These calculated values have been blurred a little, so none is exact

We ran approximate HSE06 on a nearest-neighbor pair of a F atom at an interstitial site and Ga on the Si site in 4H-SiC [P63mc] and found that its binding energy (Fermi level at the valence band's top) is 0.57 eV.
We ran approximate HSE06 on a F atom occupying an O site beside Ba replacing a Hf atom in monoclinic HfO2 and found that its binding energy (positive if they attract) (Ba_Hf(-2) + F_O(-1) → Ba_Hf–F_O(-3)) is 1.23 eV.